Ba2OP2Sr2 in No. 139, (111) face; an ML model of the study of adsorption in HSE06 (starting from r2SCAN's structures); HSE06 adsorption energy of CO: -0.82 eV
LaN2Th in No. 166, (01-18) face; an ML model of the study of adsorption in HSE06+D4 (starting from r2SCAN's structures); ΔE_ads of H (HSE06-D4): -0.68 eV